Estimated by a model fitted to DFT

Within ML-r2SCAN, the +1 state of Cr_int in Al2O3 (corundum) is found to have a hopping barrier for long-range diffusion of 3.26 eV. Diffusing Ni interstitials with charge +3 in ZrO2 [P21/c] (monoclinic) was studied in ML-r2SCAN, where its hopping barrier for long-range diffusion equals 3.1 eV. The -4 state of C substituting Hf and migrating via a Hf vacancy in HfO2 (monoclinic) was studied in ML-estimated r2SCAN, where its diffusion barrier equals 3.7 eV. Substitutional Ru on the Si sublattice diffusing with a Si vacancy [+1] in SiC [P63mc] (4H) was studied in ML-estimated r2SCAN, where its activation energy for migration equals 5.06 eV.